Surrogate-model predictions

compound, space group, system, functional, migration barrier [eV]
SiC, "P63mc, hexagonal", "Fe–vacancy pair moving on the C sublattice, 4H, q = +2", ML-predicted DFT-r2SCAN, 5.61